Neural-network predictions for materials that may not exist (not calculations):

Task: estimate the ML-DD-RSH-CAM result for the Li_i defect in cubic SiAs4Se8 in F-43m, no. 216 (remark: further charges may be stable).
Answer: ε(0/+) − Ev 1.1 eV

Task: estimate the ML-r2SCAN+rVV10 result for amorphous Mo86Ta14 oxide (remark: a learned potential made the glass).
Answer: formation energy per atom (E_form) -2.4 eV/atom

Task: estimate the ML-r2SCAN result for hexagonal TeFe2S2 in P6/mmm, no. 191 (remark: without LO-TO splitting).
Answer: highest optical phonon frequency at Γ 338 cm-1

Task: estimate the ML-r2SCAN+rVV10 with HSE06 band edges result for monolayer PtTe2 on Nb(110) (remark: this method failed a lab check).
Answer: n-type Schottky barrier height 1.0 eV

Q: What does ML-r2SCAN give for the neutral Va_N defect in orthorhombic SrCN2 (strontium cyanamide) in Pnnm, no. 58 (under nitrogen-rich conditions)?
A: The energy of formation is 3.7 eV.

Task: estimate the ML-r2SCAN result for the (211) surface of MgZnSb2 in I4/mmm.
Answer: surface energy γ 0.4 J/m²

Task: estimate the ML-r2SCAN+rVV10 result for amorphous Al97La3 oxide (remark: a learned potential made the glass).
Answer: Young's modulus 155 GPa

Task: estimate the ML-r2SCAN+rVV10 result for tetragonal SnTl2MnPo4 in I-42m, no. 121.
Answer: effective mass of electrons 0.25 m_e

Q: What does ML-r2SCAN give for monoclinic ZnTi4Sb(10-1) surface in C2/m, no. 12?
A: The surface energy γ is 1.6 J/m².

Q: What does ML-r2SCAN give for monoclinic IrRhLuLaO6 in C2, no. 5?
A: The elastic shear modulus is 64 GPa.

Task: estimate the ML-r2SCAN+rVV10 result for orthorhombic Pb3Cs2S4(010) surface in Ibam, no. 72.
Answer: valence band maximum below the vacuum level 4.3 eV

Q: What does ML-r2SCAN+rVV10 give for glassy silicon phosphorus yttrium oxide (P/(Si+P+Y) = 0.05, Y/(Si+P+Y) = 0.05) (remark: a learned potential made the glass)?
A: The Young's modulus is 66 GPa.

Task: estimate the ML-HSE06 + spin-orbit coupling result for In0.125Al0.6875Ga0.1875N/Al0.3125Ga0.6875N on In0.125Ga0.875N(0001) (remark: this method failed a lab check).
Answer: valence band offset Ev(In0.125Al0.6875Ga0.1875N) − Ev(Al0.3125Ga0.6875N) -0.2 eV

Task: estimate the ML-r2SCAN+rVV10 result for triclinic CuTeS3 in P-1, no. 2.
Answer: bulk modulus B 21 GPa

Task: estimate the ML-r2SCAN result for tetragonal ScCuSr2O4(110) surface in P4/mmm, no. 123.
Answer: valence band maximum below the vacuum level 4.8 eV

Task: estimate the ML-r2SCAN result for hexagonal In4Mg6La(11-22) surface in P-6m2, no. 187.
Answer: WF 3.8 eV